A fitted model's guesses for real and hypothetical materials

compound; space group; theory; bulk modulus K [GPa]
ErNiGa2; Cmcm; ML-r2SCAN+rVV10; 112
Ag5 Au4 Cu2; P2/m, no. 10; ML-r2SCAN; 124
Ga1 In4 Pd1; I4₁/amd, no. 141; ML-r2SCAN; 67
BGe2; P4/ncc; ML-r2SCAN; 100
Mg5Pd2Ag; Pbam; ML-r2SCAN; 72
C1 Ca2 Hf1 N2 O2 Y2; R3m, no. 160; ML-r2SCAN; 152
Ca1 F5 Ga1; C2/c, no. 15; ML-r2SCAN; 82
O48 Si15 Ti1 Zn16; P1, no. 1; ML-r2SCAN; 86
Al2 Au8 Te1; C2/m, no. 12; ML-r2SCAN; 109
Ca2 Sr1 Te4 Zn1; Pm, no. 6; ML-r2SCAN+rVV10; 36.4
Be1 K2 S4 Si1; Pnna, no. 52; ML-r2SCAN; 27.9
Ba1 Mg31 O32; Pm3̄m, no. 221; ML-r2SCAN; 159